Estimated by a model fitted to DFT

crystal  theory  remark  result
I4/mmm TaNi2(112) on Fd-3m TiW(100) [bcc (100)]  estimated r2SCAN+rVV10  -  ideal work of separation (W_sep) 5.4 J m-2
P4132 Ta3Al2C(110) on Pm-3m BaMoO3(110)  estimated r2SCAN+rVV10  -  ideal work of separation (W_sep) 2.63 J m-2
I4/mmm NbPd3(112) on Pnma SrTa2O6(100)  estimated r2SCAN+rVV10  this method failed a lab check: work of separation  ideal work of separation (W_sep) 1.66 J m-2
P63/mmc Be(0001) on P63/mmc K3As(10-10)  estimated r2SCAN+rVV10  this method failed a lab check: work of separation  ideal work of separation (W_sep) 0.71 J m-2
Fe4N(100) with a MgAu(110) overlayer  estimated r2SCAN+rVV10  -  ideal work of separation (W_sep) 2.73 J m-2
Fm-3m Rb2TeCl6(100) on P63mc GaN(10-10)  estimated r2SCAN+rVV10  -  ideal work of separation (W_sep) 0.45 J m-2
CdP2(100) with a Ge(110) overlayer  estimated r2SCAN+rVV10  -  ideal work of separation (W_sep) 1.15 J m-2
P6/mmm CoSn(20-21) on Pm-3m MgAu(110)  estimated r2SCAN+rVV10  -  ideal work of separation (W_sep) 1.89 J m-2
VIr3(111) with an AuSn4(010) overlayer  estimated r2SCAN+rVV10  -  ideal work of separation (W_sep) 2.72 J m-2
NaTmS2(0001) with an AuSn(0001) overlayer  estimated r2SCAN+rVV10  this method failed a lab check: work of separation  ideal work of separation (W_sep) 0.94 J m-2
ScAs(100) with a Pd3Te2(010) overlayer  estimated r2SCAN+rVV10  -  ideal work of separation (W_sep) 1.55 J m-2
CoSn(0001) with a hexagonal Co(0001) overlayer  estimated r2SCAN+rVV10  -  ideal work of separation (W_sep) 3.88 J m-2
NaScO2(0001) with a Bi2O2Se(103) overlayer  estimated r2SCAN+rVV10  -  ideal work of separation (W_sep) 0.54 J m-2
AuBr(001) with an YSF(10-10) overlayer  estimated r2SCAN+rVV10  -  ideal work of separation (W_sep) 0.15 J m-2
MgTiO3(0001)–Ga(010) interface  estimated r2SCAN+rVV10  this method failed a lab check: a work of adhesion's change between two substrates  separation work 0.69 J m-2
LuNiSb(110) with a La2Hf2O7(110) overlayer  estimated r2SCAN+rVV10  -  ideal work of separation (W_sep) 1 J m-2
Bi(01-12) with a LaMg3(110) overlayer  estimated r2SCAN+rVV10  -  ideal work of separation (W_sep) 1.5 J m-2
PbF4(001) with a Ni(111) overlayer  estimated r2SCAN+rVV10  this method failed a lab check: work of separation  ideal work of separation (W_sep) 1.7 J m-2
Im-3m Nb(100) on F-43m CuBr(110)  estimated r2SCAN+rVV10  this method failed a lab check: work of separation  ideal work of separation (W_sep) 2.28 J m-2
Mo(100) with a Mo3Te4(10-11) overlayer  estimated r2SCAN+rVV10  -  ideal work of separation (W_sep) 2.76 J m-2
Ta2O5(110)–V(110) interface  estimated r2SCAN+rVV10  this method failed a lab check: a work of adhesion's change between two substrates  separation work 2.49 J m-2
CaIn2P2(0001) with an InNbO4(010) overlayer  estimated r2SCAN+rVV10  -  ideal work of separation (W_sep) 1.67 J m-2
Co2Si(001) with a Pd2Si(11-21) overlayer  estimated r2SCAN+rVV10  -  ideal work of separation (W_sep) 3.45 J m-2
hexagonal CdS(0001)A with a Pd(110) overlayer  estimated r2SCAN+rVV10  this method failed a lab check: work of separation  ideal work of separation (W_sep) 1.97 J m-2
Fm-3m Pt(100) on I41/a BaMoO4(101)  estimated r2SCAN+rVV10  this method failed a lab check: work of separation  ideal work of separation (W_sep) 0.7 J m-2
I4/mmm Pa(110) on P63/mmc Cr2AlC(10-10)  estimated r2SCAN+rVV10  -  ideal work of separation (W_sep) 3.7 J m-2
LaCuO2(01-12) with a SrSn(001) overlayer  estimated r2SCAN+rVV10  this method failed a lab check: work of separation  ideal work of separation (W_sep) 1.03 J m-2
MgCu2(100) with a Ta(100) overlayer  estimated r2SCAN+rVV10  -  ideal work of separation (W_sep) 3.48 J m-2
Mo2N(101)–CuPd(110) interface  estimated r2SCAN+rVV10  this method has passed no lab check, and failed one on pairs that react  separation work 3.24 J m-2
Hf2Si(101) with a MoP(0001) overlayer  estimated r2SCAN+rVV10  -  ideal work of separation (W_sep) 4.32 J m-2
SrF2(111) with a Rb2S(111) overlayer  estimated r2SCAN+rVV10  -  ideal work of separation (W_sep) 0.18 J m-2
Co2FeSi(100) with a TiN(100) overlayer  estimated r2SCAN+rVV10  -  ideal work of separation (W_sep) 3.06 J m-2